Properties predicted by machine learning for known or invented materials.

[ML-r2SCAN+rVV10 with HSE06 band edges] P42/mnm TiO2(100) on F-43m InAs(100): valence band discontinuity ΔEv (positive if higher in TiO2) = -2.90 eV
[ML-r2SCAN+rVV10 with HSE06 band edges] BaSnO3 (110)/cubic GaN (110): valence band discontinuity ΔEv (positive if higher in BaSnO3) = -1.72 eV
[ML-r2SCAN+rVV10 with HSE06 band edges] MgF2 (101)/SiC (110) (F-43m): valence band discontinuity ΔEv (positive if higher in MgF2) = -5.35 eV
[ML-r2SCAN+rVV10 with HSE06 band edges] Fm-3m MnO(100) on Cmcm Sr2Ta2O7(010): valence band discontinuity ΔEv (positive if higher in MnO) = 2.69 eV
[ML-r2SCAN+rVV10 with HSE06 band edges] Cs2ZrCl6 (111)/CaF2 (110): valence band discontinuity ΔEv (positive if higher in Cs2ZrCl6) = 1.09 eV
[ML-r2SCAN+rVV10 with HSE06 band edges] Cu2CdSnTe4 (001)/CsCuO (010), fit 4: valence band discontinuity ΔEv (positive if higher in Cu2CdSnTe4) = 0.22 eV
[ML-r2SCAN+rVV10 with HSE06 band edges] KZnF3 (100)/ZnSb (100): valence band discontinuity ΔEv (positive if higher in KZnF3) = -3.34 eV
[ML-r2SCAN+rVV10 with HSE06 band edges] I4/mmm SrO2(001) on R-3m Bi2Te3(0001): valence band discontinuity ΔEv (positive if higher in SrO2) = -0.73 eV
[ML-r2SCAN+rVV10 with HSE06 band edges] PrAlO3 (10-14)/Cu3TaS4 (110) (remark: 4f levels left out): valence band discontinuity ΔEv (positive if higher in PrAlO3) = -2.14 eV
[ML-r2SCAN+rVV10 with HSE06 band edges] MgF2 (110)/CaCN2 (01-12): valence band discontinuity ΔEv (positive if higher in MgF2) = -4.68 eV
[ML-r2SCAN+rVV10 with HSE06 band edges] R-3m NaN3(01-12) on C2/c Li3TaO4(001): valence band discontinuity ΔEv (positive if higher in NaN3) = 0.81 eV
[ML-r2SCAN+rVV10 with HSE06 band edges] SrIn2P2 (10-10)/HgSnAs2 (110) (I-42d): valence band discontinuity ΔEv (positive if higher in SrIn2P2) = 0.50 eV
[ML-r2SCAN+rVV10 with HSE06 band edges] P4mm BaTiO3(100) on Pm-3m RbCaF3(100): valence band discontinuity ΔEv (positive if higher in BaTiO3) = 3.03 eV
[ML-r2SCAN+rVV10 with HSE06 band edges] Fm-3m RbI(110) on P63mc InN(10-10): valence band discontinuity ΔEv (positive if higher in RbI) = -1.31 eV
[ML-r2SCAN+rVV10 with HSE06 band edges] CaCN2 (01-12)/Ba3MgNb2O9 (01-11): valence band discontinuity ΔEv (positive if higher in CaCN2) = 1.42 eV
[ML-r2SCAN+rVV10 with HSE06 band edges] P-3m1 Mg3Sb2(01-11) on P-31m PbSb2O6(10-11), fit 2: valence band discontinuity ΔEv (positive if higher in Mg3Sb2) = 2.80 eV
[ML-r2SCAN+rVV10 with HSE06 band edges] PbTe (111)/WO3 (001): valence band discontinuity ΔEv (positive if higher in PbTe) = 2.27 eV
[ML-r2SCAN+rVV10 with HSE06 band edges] cubic HfO2 (110)/tetragonal GeO2 (100), fit 2: valence band discontinuity ΔEv (positive if higher in HfO2) = 1.04 eV
[ML-r2SCAN+rVV10 with HSE06 band edges] Bi2SiO5 (100)/Sr2Sn (100): valence band discontinuity ΔEv (positive if higher in Bi2SiO5) = -3.06 eV
[ML-r2SCAN+rVV10 with HSE06 band edges] CaCN2 (01-12)/cubic B (100): valence band discontinuity ΔEv (positive if higher in CaCN2) = -2.27 eV
[ML-r2SCAN+rVV10 with HSE06 band edges] Cmcm Sr2Ta2O7(010) on P63mc GaN(10-10): valence band discontinuity ΔEv (positive if higher in Sr2Ta2O7) = -2.36 eV
[ML-r2SCAN+rVV10 with HSE06 band edges] I41/amd LuVO4(100) on P-6m2 InSe(0001): valence band discontinuity ΔEv (positive if higher in LuVO4) = -3.06 eV
[ML-r2SCAN+rVV10 with HSE06 band edges] F-43m BP(110) on Fm-3m CeO2(110): valence band discontinuity ΔEv (positive if higher in BP) = 1.95 eV
[ML-r2SCAN+rVV10 with HSE06 band edges] YNiSb (110)/cubic GeTe (100): valence band discontinuity ΔEv (positive if higher in YNiSb) = -0.18 eV